Compound & Symmetry & Case & Theory & Remark & Result \\
\hline
(110) orthorhombic TiAg$_2$BaO$_4$ surface & #23 & - & ML-r2SCAN & - & surface energy per unit area 0.7 J m⁻² \\
tetragonal Y$_2$GeSe & #141 & - & ML-r2SCAN+rVV10 & - & bulk modulus 75 GPa \\
monoclinic GaCrO$_3$ & #14 & Cr hopping between interstitial positions, ion charge: 3, path: the easiest & ML-r2SCAN+U on a learned potential's paths & - & activation barrier for hopping 1.6 eV \\
YIr$_2$/F-terminated diamond (110) Schottky junction & - & - & ML-r2SCAN & - & interface energy E$_{int}$ -3.5 J m⁻² \\
Bi$_2$TeO$_5$ (100) grown on LaTe (100) & - & - & ML-r2SCAN+rVV10 & this method failed a lab check & ideal work of separation 1.4 J m⁻² \\
orthorhombic AlSeBr & #33 & - & ML-HSE06+D3 & - & predicted band gap E$_g$ 4.4 eV \\
(100) cubic Cd$_3$Ce surface & #225 & - & ML-r2SCAN & - & electron work function 3.7 eV \\
amorphous MgTeO$_x$N$_y$ (Mg:Te = 51:49, O:N = 76:24) & - & - & an ML model of a learned potential & - & mass per unit volume 4.3 g/cm3 \\
orthorhombic Sn$_2$AgBS$_4$ & #31 & Va$_{S}$ center, growth conditions giving the lowest defect formation energy & ML-r2SCAN with HSE06 band edges & further charges may be stable & formation energy for E$_F$ in the middle of the band gap 1.4 eV \\
amorphous B58La42 oxide & - & - & ML-r2SCAN with HSE06's shift & a learned potential made the glass; this method failed a lab check & predicted Tauc gap 6.3 eV \\
K2Rb2Ce3PuSe4S4 & P-1 & - & ML-r2SCAN+rVV10 & - & shear elastic modulus 21 GPa \\
NbSb$_2$ (001)/GeS (100) Schottky contact, lattice match 2 & - & - & ML-r2SCAN+rVV10 with HSE06 band edges & this method failed a lab check & barrier height Φ$_{Bn}$ 0.7 eV \\
cubic GaN (110) grown on Sr$_3$As$_4$ (110) & - & - & ML-r2SCAN+rVV10 & this method failed a lab check & ideal work of separation 1.1 J m⁻² \\
tetragonal Ba$_3$As$_2$Se$_6$ & #92 & - & ML-r2SCAN+rVV10 & - & bulk modulus 30 GPa \\
cubic SnLa$_3$Ge & #221 & - & ML-r2SCAN & - & resistivity ρ at 300 K 81 uOhm cm \\
Co3Cu2Pt27Rh4 & Cmc21 & - & ML-r2SCAN & - & bulk modulus 254 GPa \\
amorphous Zn$_{0.6}$Ga$_{0.4}$S$_{1.2}$/GaAs & - & - & ML-r2SCAN with hybrid band edges & a learned potential made the glass; this method failed a lab check & conduction band offset (Zn$_{0.6}$Ga$_{0.4}$S$_{1.2}$ relative to GaAs) 1.1 eV \\
tetragonal ZnNi$_2$O$_2$Br$_2$ & #139 & - & ML-r2SCAN+rVV10 & - & E$_{form}$ -1.0 eV per atom \\
LaZn$_4$/SiGe (001) Schottky junction & - & - & ML-r2SCAN with HSE06 band edges & this method failed a lab check & barrier height Φ$_{Bn}$ 0.5 eV \\
tetragonal HgAcPO & #129 & evaluated at temperature T = 300 K & ML-r2SCAN & - & isotopically pure lattice thermal conductivity 3 W/(m·K) \\
LaInO$_3$ (100) with a Co (0001) overlayer & - & - & ML-r2SCAN+rVV10 with HSE06 band edges & - & barrier height Φ$_{Bn}$ 1.4 eV \\
cubic PtYSb & #216 & C$_{Sb}$ center & ML-r2SCAN with HSE06 band edges & further charges may be stable & acceptor level (0/-) above E$_v$ 0.0 eV \\
In2PtCl2F14 & P-43m & - & ML-HSE06 & - & predicted band gap E$_g$ 3.7 eV \\
VIr$_3$ (111)/cubic GeTe (100) Schottky contact, lattice match 2 & - & - & ML-r2SCAN+rVV10 with HSE06 band edges & this method failed a lab check & barrier height Φ$_{Bn}$ 0.3 eV \\